Machine-learning estimates, not calculations

{"formula": "Si", "case": "Pt-Co pair (Pt_Si–Co_i)", "xc": "estimated HSE06", "pair binding energy (Fermi level in the middle of the gap, positive = bound) [eV]": 0.72}
{"formula": "bixbyite Sc2O3", "case": "migration of the Sn interstitial, doubly positive", "xc": "surrogate HSE06", "migration barrier [eV]": 1.61}